Bi2CuZrO6 (space group P21)
functional: ML-r2SCAN+rVV10
E_form: -1.93 eV per atom

MnHg₆Si (space group #123)
functional: ML-r²SCAN
E_form: 0.15 eV per atom

Sc₂SiP (space group #63)
functional: ML-r²SCAN
E_form: -1.26 eV per atom

Ta₄CoSi (space group #67)
functional: ML-r²SCAN
E_form: -0.38 eV per atom

Sc₂NiTiO (space group #123)
functional: ML-r²SCAN
E_form: -1.38 eV per atom

TaV₄Sn₅ (space group #123)
functional: ML-r²SCAN
E_form: -0.02 eV per atom

Pt₂NbAl (space group #139)
functional: ML-r2SCAN+rVV10
E_form: -0.79 eV per atom

Nb₆PtAl₂ (space group #189)
functional: ML-r²SCAN
E_form: -0.34 eV per atom

CaLaAgSeS₂ (space group #44)
functional: ML-r²SCAN
E_form: -1.81 eV per atom

Cu₇Ag₂ (space group #139)
functional: ML-r²SCAN
E_form: 0.08 eV per atom

Mg₆V₂Ga₄Se₉S₆ (space group #182)
functional: ML-HSE06
E_form: -1.17 eV per atom

Rb3CsFe2O8 (space group P-3m1)
functional: ML-r2SCAN+U
E_form: -1.45 eV per atom

Ta₂Ni₇Se (space group #129)
functional: ML-r2SCAN+rVV10
E_form: -0.33 eV per atom

PuH2CP2O6 (space group C2/m)
functional: ML-r2SCAN+U
E_form: -2.15 eV per atom

BaPt2Au3 (space group P6/mmm)
functional: ML-r²SCAN
E_form: -0.50 eV per atom

YScRu (space group #129)
functional: ML-r²SCAN
E_form: -0.42 eV per atom